Properties predicted by machine learning for materials that may not exist (not calculations).

Q: What does an ML model of a dielectric-dependent hybrid with spin–orbit coupling give for the β-AlIn$_x$Ga$_{1-x}$O$_3$ (x = 0.25)/β-(Al$_x$In$_{1-x}$)$_2$O$_3$ (x = 0.75) interface grown on β-Al$_2$O$_3$(010) (remark: this method failed a lab check)?
A: The hole barrier from the first layer into the second is 0.2 eV.

Task: estimate the ML model of a dielectric-dependent hybrid with spin–orbit coupling result for the β-(Al$_x$In$_{1-x}$)$_2$O$_3$ (x = 0.75)/β-AlGaO$_3$ interface grown on β-Al$_{0.5}$Ga$_{1.5}$O$_3$($\bar{2}$01) (remark: this method failed a lab check).
Answer: hole barrier from the first layer into the second 0.2 eV

Q: What does an ML model of a dielectric-dependent hybrid with spin–orbit coupling give for the sodium tantalate/La$_x$Bi$_{1-x}$AlO$_3$ (x = 0.5) interface grown on KTa$_{0.75}$Nb$_{0.25}$O$_3$(001) (remark: this method failed a lab check)?
A: The hole barrier from the first layer into the second is -0.2 eV.

Task: estimate the ML model of a dielectric-dependent hybrid with spin–orbit coupling result for the potassium tantalate/BiGaO$_3$ interface grown on CaTiO$_3$(001) (remark: this method failed a lab check).
Answer: hole barrier from the first layer into the second -1.2 eV

Q: What does an ML model of a dielectric-dependent hybrid with spin–orbit coupling give for the β-AlGaO$_3$/β-(Al$_x$In$_{1-x}$)$_2$O$_3$ (x = 0.75) interface grown on β-Al$_{0.5}$In$_{0.5}$GaO$_3$(010) (remark: this method failed a lab check)?
A: The hole barrier from the first layer into the second is 0.3 eV.

Task: estimate the ML model of a dielectric-dependent hybrid with spin–orbit coupling result for Ca0.5Pb0.5SnO3/BiScO3 on SrTiO3(001) (remark: this method failed a lab check).
Answer: hole barrier from the first layer into the second -0.1 eV

Task: estimate the ML model of a dielectric-dependent hybrid with spin–orbit coupling result for the Ba$_x$Ca$_{1-x}$TiO$_3$ (x = 0.5)/potassium tantalate interface grown on LaGaO$_3$(001) (remark: this method failed a lab check).
Answer: hole barrier from the first layer into the second 0.5 eV

Q: What does an ML model of a dielectric-dependent hybrid with spin–orbit coupling give for the potassium metaantimonate/potassium tantalate interface grown on YLuO$_3$(001) (remark: this method failed a lab check)?
A: The hole barrier from the first layer into the second is -0.1 eV.